These calculated values have been blurred a little, so none is exact.

Approximate r2SCAN predicts the free energy of solute segregation to grain boundaries for Te solute in Ag at 800 K to be -0.27 eV.
The approximate r2SCAN+rVV10 with HSE06 band edges value of the valence band offset Ev(bottom layer) − Ev(top layer) for a bilayer with ZnPS3 on top of SnSb2Te4 (remark: this method failed a lab check: barrier for holes) is 1.5 eV.
The approximate r2SCAN+rVV10 functional places the work per unit area to separate the interface into two free surfaces for γ′-Cu3Al(100) on a trigonal TiS2(0001) substrate (remark: this method failed a lab check: work of separation) at about 1.12 J m⁻².
Approximate r2SCAN+rVV10 with HSE06 band edges predicts the conduction band offset Ec(film) − Ec(substrate) for a film of cubic BeS(110) on orthorhombic LaScO3(001) to be 0.69 eV.
Question: For Cu as an interstitial at the interface of In0.5Al0.5P on In0.5Ga0.5P(001) (1.55×10¹⁴ per cm²), what is the E(solute at interface) − E(solute in bulk In0.5Al0.5P) in approximate r2SCAN? Answer: -0.09 eV.
